Estimated by a model fitted to DFT

{"formula": "hexagonal lanthanum(III) oxide", "sg": "P-3m1, #164", "case": "(Ag_La + Sb_La) complex", "xc": "surrogate HSE06", "remark": "shallow levels aren't counted", "transition level above valence band (-2/-4) [eV]": 4.38}